Predictions of a model fitted to DFT (not simulated directly)

ML-DFT (r2SCAN) run on SrTm2Mg4Ti2VC8 [C2/m] finished: bulk modulus = 100 GPa
ML-DFT (r2SCAN) run on Ba-Mg-Ti-Cu compound BaMg2Ti4Cu [Cm, no. 8] finished: bulk modulus = 48.1 GPa
ML-DFT (r2SCAN) run on Ga5Be2Si2BN10 [I-4, no. 82] finished: bulk modulus = 226 GPa
ML-DFT (r2SCAN) run on HfCoGaSb4 (hafnium cobalt gallium antimonide) [P4/mmm, no. 123] finished: bulk modulus = 86 GPa
ML-r2SCAN+rVV10 run on KTlZnCl4 (potassium thallium zinc chloride) [P21/m, no. 11] finished: bulk modulus = 18.3 GPa
ML-DFT (r2SCAN) run on Fr8Sc4Cl5F15 [Pnma] finished: bulk modulus = 23.7 GPa
ML-DFT (r2SCAN) run on BaZnTe2O7 [Ama2] finished: bulk modulus = 88 GPa
ML-DFT (r2SCAN) run on Hf2Sc7Cu10Ge13 [C2] finished: bulk modulus = 116 GPa
ML-DFT (r2SCAN) run on Ba2VH6 [Cmce] finished: bulk modulus = 39.9 GPa
ML-r2SCAN+rVV10 run on Bi5SnIn2Ca9P3 [C2/m, no. 12] finished: bulk modulus = 40.5 GPa
ML-DFT (r2SCAN) run on CuCr2Zr4TmTe6As4 [I4/mmm, no. 139] finished: bulk modulus = 69 GPa
ML-DFT (r2SCAN) run on ScRe2S6 (scandium rhenium sulfide) [P21/c, no. 14] finished: bulk modulus = 41.9 GPa
ML-DFT (r2SCAN) run on Sc3Mg7N2 (scandium magnesium nitride) [P-42m, no. 111] finished: bulk modulus = 64 GPa
ML-r2SCAN+rVV10 run on MgTeS3 [R3c, no. 161] finished: bulk modulus = 47.5 GPa
ML-r2SCAN+rVV10 run on ordered Mg0.75Zn0.25Te [P1, no. 1] finished: bulk modulus = 41.1 GPa
ML-DFT (r2SCAN) run on Th3SiO4 [R-3m, no. 166] finished: bulk modulus = 153 GPa